La3Al2AgPt5 [R-3m] by ML-r2SCAN meta-GGA → highest phonon frequency 337 cm-1
Hf₁₂Mo₃N₂₂ [R3̄], evaluated at temperature T = 300 K by ML-r2SCAN meta-GGA → median speed (heat carriers) 2.85 km/s